Crystal, Space group, System, Theory, Remark, Result
cadmium selenide–MgS₀.₁₂₅Se₀.₆₂₅Te₀.₂₅ heterointerface grown on InP(001), -, -, ML-HSE06 with spin–orbit coupling, this method failed a lab check, barrier height for holes going from CdSe to MgS₀.₁₂₅Se₀.₆₂₅Te₀.₂₅ 0.23 eV
Os on diamond(111), -, -, ML-DFT (r2SCAN), -, interfacial energy σ 4.30 J/m²
ordered MgGe₀.₅Si₀.₅As₂, I-4, aluminum dopant on a silicon site (AlSi), ML-r2SCAN+rVV10 with HSE06 band edges, further charges may be stable, ε(0/-1) − E_v 0.05 eV
ZnInAsSe, R3m, lithium dopant on a zinc site (LiZn), "an ML model of the study of a defect (r2SCAN+rVV10, against HSE06's band edges)", further charges may be stable, mid-gap defect formation energy in the most favourable chemical-potential limit 0.28 eV
monolayer hafnium disulfide/antimony(01-12), -, -, ML-r2SCAN+rVV10, -, energy per unit area to separate the interface into unrelaxed slabs 0.34 J/m²
β-(Al₀.₃₇₅Ga₀.₆₂₅)₂O₃–β-(Al₀.₆₂₅Ga₀.₃₇₅)₂O₃ heterointerface grown on β-AlGaO₃(−201), -, -, an ML model of a dielectric-dependent hybrid with spin–orbit coupling, this method failed a lab check, barrier height for holes going from β-Al₀.₇₅Ga₁.₂₅O₃ to β-Al₁.₂₅Ga₀.₇₅O₃ 0.18 eV
Ba₂Al₂Se₅, I-42m, "aluminum diffusion via vacancies, ion charge: 2, path: the easiest", ML-r2SCAN+rVV10 on a learned potential's paths, -, migration energy 1.00 eV
beryllium metaphosphate, C2/c, -, ML-DFT (r2SCAN), -, estimated bandgap 7.14 eV